These calculated values have been blurred a little, so none is exact.

For H_i at the AlAs/GaAs(001) heterointerface (1.56 × 10¹⁴ atoms per square centimeter) (remark: a nearly equal site gives another shift), we find the approximate DFT-r2SCAN partition energy E_part (in AlAs − in GaAs) to be -0.21 eV.
Applied to Ga on Al's site next to a vacancy of O in alpha-Al2O3 (R-3c), approximate PBE0 gives the ε(-/0) − Ev as about 8.06 eV.
The approximate r²SCAN+rVV10 with HSE06 band edges data give the hole barrier from HgI₂ into InSe for the InSe/HgI₂ vdW heterojunction (remark: this method failed a lab check: barrier for holes) as about 0.24 eV.
The complex binding energy (Zr_Hf⁰ + Cuᵢ³⁺ ⇌ (Zr_Hf–Cuᵢ)³⁺, positive means attraction) that approximate DFT-HSE06 assigns to Zr on Hf's site next to interstitial Cu in monoclinic HfO2 (P21/c) is 0.02 eV.
Property: metastable Ec − ε(0/+); system: a B–H defect pair (B_Mg–Hᵢ) in rocksalt MgO; approximate DFT-HSE06 value: about 4.2 eV.
